ML-r2SCAN+rVV10 predicts that Hf0.94Al0.06O0.904N0.71 glass (remark: a learned potential made the glass) has a density of 9.78 g/cm³. ML-r2SCAN gives LaYSn2F2 (P3) a bulk modulus of 62 GPa. ML-r2SCAN gives Si0.63Al0.33Sc0.04O1.044N0.514 glass (remark: a learned potential made the glass) a predicted gap with tail states of 3.25 eV. an ML model of a dielectric-dependent hybrid + SOC predicts that the La0.5Bi0.5Ga0.5In0.5O3–AgTa0.25Nb0.75O3 heterointerface grown on SrHfO3(001) (remark: this method failed a lab check) has a hole barrier from the first layer into the second of -0.17 eV. ML-r2SCAN+rVV10 gives Ti0.89Hf0.11O1.172N0.552 glass (remark: a learned potential made the glass) a density of 4.86 g/cm³. ML-HSE06 on a learned potential's paths gives vacancy-mediated Al self-diffusion in InAl3O6 (R-3) (ion charge: 2, path: the easiest) a migration barrier of 1.94 eV. ML-RPBE predicts that a (103)-oriented ThSc5Ag2 surface (Immm) has an adsorption energy of H by RPBE of -0.91 eV. ML-r2SCAN gives LiZnBS3 (Cc) an energy of formation of -0.90 eV/atom. ML-r2SCAN predicts that La3IrSi3 (C2/m) has a shear modulus of 38.2 GPa. ML-r2SCAN predicts that Dy2ReC2 (Pnma) (remark: 4f levels left out) has a predicted band gap of 0.00 eV. ML-r2SCAN predicts that the Mo3Nb–a-HfO2 interface, with 2 interfacial O atoms per nm² (remark: a learned potential made the glass; this method failed a lab check) has an effective work function of 3.98 eV. ML-r2SCAN gives a (001)-oriented IrLi3 surface (Pnma) a surface energy of 0.72 J/m2. ML-r2SCAN gives Si0.44B0.28Y0.28O0.721N0.666 glass (remark: a learned potential made the glass) a static dielectric constant of 10.2. ML-r2SCAN predicts that Sc5B4N3 (P-3m1) has a phonon-limited resistivity at 300 K of 22.3 μΩ cm. ML-r2SCAN predicts that the crystalline Y–a-Al2O3 interface, with 7 interfacial O atoms per nm² (remark: a learned potential made the glass; this method failed a lab check) has an effective work function of 3.11 eV. ML-HSE06 + SOC gives In0.3125Al0.3125Ga0.375N/Al0.125Ga0.875N on Al0.1875Ga0.8125N(10−10) (remark: this method failed a lab check) an electron barrier from the first layer into the second of 0.60 eV.